B6H2O13Sr3 (space group Pc) / ML-r²SCAN / hole effective mass 12.2 mₑ
Ga4O9Sr3 (space group P-1) / ML-r2SCAN+rVV10 / hole effective mass 11.5 mₑ
Ba2OSe (space group Cmcm) / ML-r2SCAN+rVV10 / hole effective mass 1.02 mₑ
Cl4Cr2O (space group C2/m) / ML-r2SCAN+U / hole effective mass 4.6 mₑ
CoCsSe3Y (space group Cmcm) / ML-r2SCAN+rVV10 / hole effective mass 1.23 mₑ
Ba3CeNa2S6 (space group P1) / ML-r2SCAN+rVV10 / hole effective mass 3.18 mₑ
BeTe2Zn (space group Pna21) / ML-r²SCAN / hole effective mass 0.54 mₑ
BiF6Mo (space group R-3) / ML-r2SCAN+U / hole effective mass 5.4 mₑ
Co2Fe3O12V4 (space group I41/amd) / ML-r2SCAN+U / hole effective mass 9.7 mₑ
Ba2CeO6Pd (space group Fm-3m) / ML-r²SCAN / hole effective mass 2.57 mₑ
Ga5N6Y (space group C2/m) / ML-r²SCAN / hole effective mass 1.20 mₑ
tantalum(V) oxide (space group Pbam) / ML-r²SCAN / hole effective mass 2.58 mₑ
In2O9Ra3Sc2 (space group R-3) / ML-r²SCAN / hole effective mass 2.51 mₑ
BaS4Se3 (space group P-1) / ML-r²SCAN / hole effective mass 1.39 mₑ
Se4Sr2Zr (space group Pbam) / ML-r2SCAN+rVV10 / hole effective mass 0.68 mₑ
F6IK3Re (space group P4/mbm) / ML-r²SCAN / hole effective mass 20.3 mₑ
AlCl8Li5 (space group Cmmm) / ML-r2SCAN+U+rVV10 / hole effective mass 2.53 mₑ
C15H17N3B2S (space group P-1) / ML-r2SCAN+rVV10 / hole effective mass 8.7 mₑ
Ba2InTe5Ti (space group Cmc21) / ML-r2SCAN+rVV10 / hole effective mass 4.7 mₑ
Se12Sn5Tl4 (space group P-1) / ML-r2SCAN+rVV10 / hole effective mass 1.30 mₑ
Li3MgO5Ta (space group P-1) / ML-r²SCAN / hole effective mass 2.97 mₑ
Sr2SiS4 (space group P21/m) / ML-r2SCAN+rVV10 / hole effective mass 0.99 mₑ
InGdAsP (space group I212121) / ML-r2SCAN+rVV10, without spin-orbit coupling, averaged at 300 K, over all directions / average effective mass of holes 0.39 mₑ
cesium hexabromotellurate (space group Fm-3m) / ML-r2SCAN+rVV10 / hole effective mass 1.78 mₑ
AlFMg2O3 (space group R-3c) / ML-r²SCAN / hole effective mass 2.81 mₑ
Sr7Mn14Ge7Mo2O47 (space group P-1) / ML-r2SCAN+U / hole effective mass 10.1 mₑ
C14H10S5 (space group P-1) / ML-r2SCAN+rVV10 / hole effective mass 4.8 mₑ
FeLaO14PbSr3V3 (space group P21/c) / ML-r2SCAN+U / hole effective mass 10.3 mₑ
BaF9Li4Ti (space group Cmcm) / ML-r2SCAN+U / hole effective mass 42 mₑ
C14H16CoO9 (space group P-1) / ML-r2SCAN+rVV10 / hole effective mass 15.8 mₑ
FrMo2O8V (space group P-3m1) / ML-r²SCAN / hole effective mass 7.9 mₑ
Ti2Ge19Sb2O45 (space group R3) / ML-r²SCAN / hole effective mass 9.7 mₑ